In place of calculations or measurements, all entries below give a machine-learned model's estimate of what the named method would yield. Some random noise has been added.

Estimated r2SCAN relaxed work of adhesion for a layer of W(110) on a substrate of Ti2N(111) (anti-rutile structure) with a sheet density of 5.2e14 H atoms per cm² sandwiched between them (remark: not checked against measurements): 2.47 J/m².
Property: solute segregation energy (energy with the dopant at its preferred interface site less that with it in the semiconductor); system: an interstitial Mn atom sitting between the amorphous Ta0.8B0.2O2.3 film and the Si3Ge(001) surface (remark: an idealized interface; a learned potential made the glass); estimated r2SCAN value: -0.1 eV.
For Ti on the Ge sublattice and a single O interstitial in adjacent positions in the Ge (Fd-3m) lattice, the neutral complex binding energy expected from estimated HSE06 is 1.8 eV.
Result for substitutional Bi on the Si site at the buried interface of Lu3Si5 (AlB2 type with ordered vacancies)-covered Si(111) (remark: an idealized interface), estimated r2SCAN level, segregation energy per dopant atom: -1.1 eV.
In the case of a single F interstitial at an interface site in the MoSi2 (MoSi2 type)/Ge(110) stack (remark: an idealized interface), the minimum segregation energy (interface minus semiconductor interior, at the most favourable site) from estimated r2SCAN is -1.8 eV.
With the estimated HSE06 functional, the pair stabilization energy (energy saved by combining two neutral defects into a neutral complex) for the Sb_F substitutional defect paired with Sb occupying one F site at nearest-neighbour distance in CaF2 works out to 2.6 eV.
Method: estimated r2SCAN; property: interface segregation energy (lowest-energy interface site minus semiconductor bulk site); structure: an interface between YNi and Si(001) containing one W atom in an interstitial position (remark: an idealized interface); value: -2.69 eV.
The neutral-state binding energy that estimated HSE06 assigns to substitutional vanadium on the Al site as a nearest neighbour of one Ge atom in place of a host Al atom in θ-Al2O3 is about 0.6 eV.
Estimated HSE06 predicts the binding energy (separated minus paired, all defects neutral) for interstitial vanadium in the first coordination shell of a single Si atom replacing Sc in Sc2O3 (Ia-3) to be 0.2 eV.
At the estimated r2SCAN level, the best-site segregation energy (interface minus semiconductor interior) for the V3Si/Ge(110) interface with In on a host lattice site (remark: an idealized interface) is about -0.78 eV.
For the O interstitial in the first coordination shell of a single Mo atom replacing Si in silicon (remark: all defects neutral), the pair binding energy at the estimated HSE06 level of theory is about 0.26 eV.
The estimated r2SCAN+rVV10 functional places the work of separation after relaxation for the interface between Au(001) and CaMoO4(001) (scheelite structure) containing 7.4 Cl atoms per square nanometre (remark: this method failed a lab check: a work of adhesion's change between two substrates) at about 0.4 J/m2.
Checked the estimated HSE06 neutral-state binding energy for the O_Si substitutional defect with an interstitial S atom as its nearest neighbour in SiGe (F-43m) and got 2.4 eV.
The predicted neutral-pair binding energy (positive when the pair is more stable than its separate neutral parts) for the first-neighbour pair formed by Zr substituting for Ge and one Mg atom in place of a host Ge atom in SiGe, ordered as zinc blende (the real alloy is random), using estimated HSE06, is about 1.5 eV.
